# Machine-learning estimates

With ML-HSE06, we obtain for Ga6Ge32Se48Si14 glass (remark: a learned potential made the glass) a predicted band gap excluding tail states of 1.9 eV.
With ML-r2SCAN, we obtain for amorphous Sb76Ta24 oxide (remark: a learned potential made the glass) a predicted E_gap (incl. tail states) of 2.7 eV.
With ML-r2SCAN+D3, we obtain for As32Ga8Ge14Sb46 glass (remark: a learned potential made the glass) a predicted band gap excluding tail states of 1.2 eV.
Calculations on amorphous Ta43Ga42Y15 oxynitride with 29% N with ML-r2SCAN (remark: a learned potential made the glass) yield a predicted E_gap (incl. tail states) of 2.9 eV.
With ML-HSE06, we obtain for amorphous La50As50 oxynitride with 10% N (remark: a learned potential made the glass) a predicted E_gap (incl. tail states) of 4.3 eV.
Calculations on amorphous Ge69Sr31 oxide with ML-HSE06 (remark: a learned potential made the glass) yield a predicted E_gap (incl. tail states) of 4.6 eV.
Calculations on Sc2O3-doped GeO2 glass (19.8 mol% Sc2O3) with ML-r2SCAN (remark: a learned potential made the glass) yield a predicted E_gap (incl. tail states) of 3.7 eV.
With ML-HSE06, we obtain for Si0.9Sc0.1OxNy glass (N/(N+O) = 0.09) (remark: a learned potential made the glass) a predicted E_gap (incl. tail states) of 5.0 eV.
Calculations on Sc2O3-Al2O3-SiO2 glass (34.7 mol% SiO2 and 26.4 mol% Al2O3, balance Sc2O3) with ML-r2SCAN (remark: a learned potential made the glass) yield a predicted E_gap (incl. tail states) of 4.2 eV.
With ML-r2SCAN+D3, we obtain for As6S82Si12 glass (remark: a learned potential made the glass) a predicted band gap excluding tail states of 2.5 eV.
Calculations on Ge19S66Sb15 glass with ML-HSE06 (remark: a learned potential made the glass) yield a predicted band gap excluding tail states of 2.9 eV.
With ML-r2SCAN+D3, we obtain for Ge4Sb23Si16Te57 glass (remark: a learned potential made the glass) a predicted band gap excluding tail states of 1.2 eV.
With ML-r2SCAN, we obtain for SiO2-Ta2O5-Al2O3 glass (22.9 mol% Ta2O5 and 4.5 mol% Al2O3, balance SiO2) (remark: a learned potential made the glass) a predicted E_gap (incl. tail states) of 3.9 eV.
With ML-HSE06, we obtain for Ge26S74 glass (remark: a learned potential made the glass) a predicted band gap excluding tail states of 3.2 eV.
Calculations on SiO2-SrO-MgO-La2O3 glass (27.2 mol% SrO, 9.4 mol% MgO and 4.7 mol% La2O3, balance SiO2) with ML-r2SCAN (remark: a learned potential made the glass) yield a predicted E_gap (incl. tail states) of 4.4 eV.
With ML-HSE06, we obtain for amorphous Y47Ta41Sb12 oxide (remark: a learned potential made the glass) a predicted E_gap (incl. tail states) of 4.8 eV.
Calculations on amorphous Al50Y37Ga13 oxide with ML-HSE06 (remark: a learned potential made the glass) yield a predicted E_gap (incl. tail states) of 5.1 eV.
Calculations on Si0.65Y0.28La0.07OxNy glass (N/(N+O) = 0.38) with ML-HSE06 (remark: a learned potential made the glass) yield a predicted E_gap (incl. tail states) of 4.4 eV.
With ML-HSE06, we obtain for Ge0.93Mg0.07O1.93 glass (remark: a learned potential made the glass) a predicted E_gap (incl. tail states) of 4.6 eV.
With ML-r2SCAN+D3, we obtain for Sb16Se40Si29Te15 glass (remark: a learned potential made the glass) a predicted band gap excluding tail states of 1.6 eV.
With ML-HSE06, we obtain for Mg0.52Si0.41Ta0.07OxNy glass (N/(N+O) = 0.17) (remark: a learned potential made the glass) a predicted E_gap (incl. tail states) of 4.4 eV.
With ML-HSE06, we obtain for amorphous Sb53Y36Nb6Ti5 oxide (remark: a learned potential made the glass) a predicted E_gap (incl. tail states) of 4.1 eV.
Calculations on amorphous Mg30Ga27Ta24Si19 oxide with ML-HSE06 (remark: a learned potential made the glass) yield a predicted E_gap (incl. tail states) of 5.0 eV.
With ML-r2SCAN, we obtain for amorphous Si89Th11 oxynitride with 20% N (remark: a learned potential made the glass) a predicted E_gap (incl. tail states) of 3.5 eV.
With ML-r2SCAN, we obtain for Al2O3-Ta2O5-SiO2 glass (32.3 mol% Al2O3 and 25.2 mol% Ta2O5, balance SiO2) (remark: a learned potential made the glass) a predicted E_gap (incl. tail states) of 3.8 eV.
Calculations on As27Ga11Ge34S28 glass with ML-HSE06 (remark: a learned potential made the glass) yield a predicted band gap excluding tail states of 1.8 eV.
With ML-HSE06, we obtain for GeO2-Y2O3-Al2O3-SrO glass (17.4 mol% Y2O3, 11.6 mol% Al2O3 and 3.9 mol% SrO, balance GeO2) (remark: a learned potential made the glass) a predicted E_gap (incl. tail states) of 4.9 eV.
With ML-r2SCAN, we obtain for Si0.37Y0.27La0.24Ti0.12OxNy glass (N/(N+O) = 0.25) (remark: a learned potential made the glass) a predicted E_gap (incl. tail states) of 2.7 eV.
Calculations on As7Ge21Se72 glass with ML-HSE06 (remark: a learned potential made the glass) yield a predicted band gap excluding tail states of 2.4 eV.
With ML-HSE06, we obtain for amorphous Si67Ta24Sc9 oxide (remark: a learned potential made the glass) a predicted E_gap (incl. tail states) of 5.2 eV.
With ML-r2SCAN, we obtain for amorphous Sb90Sr10 oxide (remark: a learned potential made the glass) a predicted E_gap (incl. tail states) of 2.4 eV.
Calculations on La2O3-Ga2O3-TiO2 glass (36.5 mol% Ga2O3 and 7.7 mol% TiO2, balance La2O3) with ML-r2SCAN (remark: a learned potential made the glass) yield a predicted E_gap (incl. tail states) of 3.8 eV.